Estimates, from a fitted model

# ML-estimated transverse velocity [km/s]; ML-estimated thermal conductivity [W/(m K)]; ML-estimated Debye temperature [kelvins]; ML-estimated melting temperature [K]; ML-estimated enthalpy of formation [eV/atom]
Zr0.96Ti0.04IrSb [F-43m, no. 216], 2.6 7.1 290 2100 -1.03
Zr3GeC2, 4.2 27 560 2700 -1.02
BaGeN2, 2.7 5.9 340 1700 -0.75
Al2BeSe4, 2.7 5.4 320 1500 -1.05
KBeAs, 3.1 11 350 1400 -0.50
Ti1.108Fe1.222Sb0.7Ni0.3 [F-43m, no. 216], 3.1 7.3 390 1600 -0.44
Si0.3Sn0.7C1.017B0.015, 4.2 37 540 1500 0.29
FeTe3V, 1.7 1.8 180 1100 -0.32
SeBr2, 1.2 1.0 120 380 -0.21
Dy3Al5O12, 4.3 9 640 2200 -3.66
Te3Cl, 1.5 1.0 150 600 -0.22